Estimated by a model fitted to DFT

[ML-r²SCAN+rVV10] face-centered cubic Ag(110)/cubic BaMoO3(110) stack: work of separation = 1 J/m²
[ML-r²SCAN+rVV10] Ni(001) on TaSi2(0001) (C40 structure) (remark: this method has passed no lab check, and failed one on pairs that react): work of separation = 5.1 J/m²
[ML-r²SCAN+rVV10] hexagonal BeO(10-10)/hexagonal LaSeF(10-12) stack: work of separation = 1.1 J/m²
[ML-r²SCAN+rVV10] perovskite PrScO3(101)/tetragonal Ca2ZnN2(001) stack: work of separation = 1.3 J/m²
[ML-r²SCAN+rVV10] orthorhombic LaYO3(001)/cubic SrZrO3(110) stack: work of separation = 2.7 J/m²
[ML-r²SCAN+rVV10] cubic RuGe(100)/tetragonal CaO2(001) stack: work of separation = 3.2 J/m²
[ML-r²SCAN+rVV10] Pm-3m CoAl(111) on Fm-3m Pt(100): work of separation = 5 J/m²
[ML-r²SCAN+rVV10] tetragonal CuAu(101)/tetragonal GeO2(110) stack (remark: this method failed a lab check: work of separation): work of separation = 0.9 J/m²